Estimates, from a fitted model

Table. ML-estimated band gap [eV].
Cs2Te2IN5 is 2.77
HfSe1.9S0.1 is 1.20
EuCr3C18NO22 is 2.95
SrTa2As2O11 is 3.81
chalcopyrite MgSiSb2 is 1.37
CuGa0.21Cr0.79O2 is 2.98
Xe0.6Hg0.4 (No. 225) is 4.17